# Machine-learning estimates for materials that may not exist

At the ML model of the study of adsorption in HSE06 (starting from r2SCAN+rVV10's structures) level, the (010) surface of Ag₂ZnGe₂S₅ [Cm, #8] shows a HSE06-calculated hydrogen adsorption energy ΔE_H of 0.24 eV.